Surrogate-model predictions for materials that may not exist (not simulated directly):

ML-HSE06 run on NaAuTeSe3 in #11 finished: predicted lowest direct bandgap = 1.07 eV
ML-HSE06 run on InGa4As5 in #4 finished: predicted lowest direct bandgap = 1.15 eV
ML-HSE06 run on LiScAs2O7 in C2 finished: predicted lowest direct bandgap = 6.07 eV
ML-HSE06 run on Sc2Ba6O11 in #164 finished: predicted lowest direct bandgap = 3.63 eV
ML-r2SCAN+rVV10 run on C6H4Li2N4 in F23 finished: predicted lowest direct bandgap = 4.32 eV
ML-r2SCAN+U+rVV10 run on vanadium fluorophosphate in #62 finished: predicted lowest direct bandgap = 1.25 eV
ML-r2SCAN run on BaGdAl3O7 in #14 finished: predicted lowest direct bandgap = 4.85 eV
ML-r2SCAN run on CaLa2ZrSe6 in #58 finished: predicted lowest direct bandgap = 1.05 eV
ML-r2SCAN run on CaMg4O5 in #61 finished: predicted lowest direct bandgap = 5.01 eV
ML-HSE06 run on zinc metavanadate in #51 finished: predicted lowest direct bandgap = 3.52 eV
ML-HSE06 run on SrCsAsS4 in P21 finished: predicted lowest direct bandgap = 3.05 eV
ML-r2SCAN+rVV10 run on C8H13Np2NO in P21 finished: predicted lowest direct bandgap = 1.37 eV